Task: estimate the ML-r2SCAN+U and HSE06 result for TiPO4·H2O (C2/c).
Answer: static dielectric constant κ 8.3

Task: estimate the ML-r2SCAN result for Mn2Pd9In (P4/mmm).
Answer: predicted band gap E_g 0.00 eV

Q: What does ML-PBEsol+U give for InRu2O6 (P42/mnm)?
A: The static dielectric constant κ is 27.7.

Task: estimate the ML-r2SCAN result for the (010) surface of Na4WO5 (P-1).
Answer: VBM depth below vacuum 4.39 eV

Task: estimate the ML-HSE06 result for KGdZnWO6 (P21/m).
Answer: predicted band gap E_g 4.62 eV

Task: estimate the ML-r2SCAN with HSE06 band edges result for an O_As center in KBeAs (C2/m) (remark: further charges may be stable).
Answer: (+/0) level relative to the valence band maximum 1.56 eV

Q: What does ML-r2SCAN+rVV10 give for ThNCl in bilayer form (remark: this method failed a lab check)?
A: The work of separation is 0.422 J m⁻².

Q: What does ML-HSE06 give for amorphous Si–La–Ti–O–N (25.1 at.% Si, 8.3 at.% La, 2.5 at.% Ti, 57.1 at.% O and 7.1 at.% N) (remark: a learned potential made the glass)?
A: The predicted electronic band gap taking tail states into account is 4.19 eV.

Task: estimate the ML-HSE06, on the structure from r2SCAN result for KW(PS4)2 (P-1).
Answer: HSE06 electronic dielectric constant 4.89

Q: What does ML-r2SCAN give for YNbCu2 (P6/mmm)?
A: The predicted band gap E_g is 0.00 eV.

Q: What does ML-HSE06 give for Na3NiO3 (Ama2)?
A: The predicted band gap E_g is 3.08 eV.

Task: estimate the ML-r2SCAN result for Ba3Ti2O7(010) surface (Fmm2).
Answer: VBM depth below vacuum 3.23 eV

Task: estimate the ML-RPBE result for LaZnGe2(150) surface (Cmcm).
Answer: O adsorption energy (RPBE) -0.88 eV

Task: estimate the ML-r2SCAN result for the (310) surface of SrPrAlO4 (C2/m) (remark: 4f levels left out).
Answer: VBM depth below vacuum 5.50 eV

Task: estimate the ML-r2SCAN+U result for CsGe2IrF8 (P-1).
Answer: m_e* 1.69 m_e

Q: What does ML-r2SCAN+rVV10 give for KNb9N12 (Im-3)?
A: The shear elastic modulus is 126 GPa.

Q: What does ML-r2SCAN+rVV10 give for Ti2BiTe2 in bilayer form (remark: this method failed a lab check)?
A: The work of separation is 0.376 J m⁻².

Q: What does ML-HSE06 with spin-orbit coupling where it matters, over all directions give for SrGe2B2O8 (Pnma)?
A: The m_e* is 0.53 m_e.

Task: estimate the ML-r2SCAN+U result for Cu5FeSc4Al2O13 (P-6m2).
Answer: bulk modulus K 165 GPa

Q: What does ML-r2SCAN+rVV10 give for NaRe2O4F7 in bilayer form (remark: this method failed a lab check)?
A: The work of separation is 0.291 J m⁻².

Q: What does ML-r2SCAN give for Fe2Co2Ni4Rh2N3 (P2/m)?
A: The shear elastic modulus is 88 GPa.

Q: What does ML-r2SCAN give for a film of AuSn on AlGaAs2(001)?
A: The interfacial energy is 0.70 J m⁻².

Task: estimate the ML-r2SCAN result for Sc4Se5(100) surface (I4/mmm).
Answer: workfunction 3.49 eV

Q: What does ML-PBEsol give for the (210) surface of HfBe (Pm-3m)?
A: The workfunction is 3.93 eV.